Machine-learning estimates, not calculations

Formula & Functional & Remark & Work of separation [J/m²] \\
\hline
HfO$_{2}$ (110) (Fm$\bar{3}$m) on a GaF$_{3}$ (01$\bar{1}$2) (R$\bar{3}$c) substrate & ML-predicted r2SCAN+rVV10 & - & 0.98 \\
CoAl (110) (Pm$\bar{3}$m) on a Si$_{2}$N$_{2}$O (110) (Cmc2$_{1}$) substrate & ML-predicted r2SCAN+rVV10 & this method failed a lab check: work of separation & 1.93 \\
WB (001) (I4$_{1}$/amd) on a Pt (110) (Fm$\bar{3}$m) substrate & ML-predicted r2SCAN+rVV10 & - & 4.74 \\
Pm-3m HoTl(110) on Fd-3m HfW2(111) & ML-predicted r2SCAN+rVV10 & - & 3.59 \\
TiAl$_{3}$ (001) (I4/mmm) on a LiRhO$_{2}$ (10$\bar{1}$4) (R$\bar{3}$m) substrate & ML-predicted r2SCAN+rVV10 & this method failed a lab check: work of separation & 3.2 \\
PtTe (0001) (R$\bar{3}$m) on an Y$_{2}$C$_{3}$ (110) (I$\bar{4}$3d) substrate & ML-predicted r2SCAN+rVV10 & - & 1.75 \\
R-3m KNdS2(10-14) on P-4m2 CdZnTe2(112) [zincblende (110)] & ML-predicted r2SCAN+rVV10 & - & 0.41 \\
TiTe$_{2}$ (0001) (P$\bar{3}$m1) on a GdNbO$_{4}$ (110) (C2/c) substrate & ML-predicted r2SCAN+rVV10 & this method failed a lab check: work of separation & 0.36 \\
CuAl (001) (C2/m) on a CaHBr (001) (P4/nmm) substrate & ML-predicted r2SCAN+rVV10 & this method failed a lab check: work of separation & 0.36 \\
Cu$_{3}$Au (111) on top of rutile-structured ZnF$_{2}$ (110) & ML-predicted r2SCAN+rVV10 & this method failed a lab check: a work of adhesion's change between two substrates & 0.68 \\
Pt (111) (Fm$\bar{3}$m) on a LuNiSb (110) (F$\bar{4}$3m) substrate & ML-predicted r2SCAN+rVV10 & this method failed a lab check: work of separation & 3.58 \\
Ta (100) (Im$\bar{3}$m) on a BAs (100) (F$\bar{4}$3m) substrate & ML-predicted r2SCAN+rVV10 & this method failed a lab check: work of separation & 4.55 \\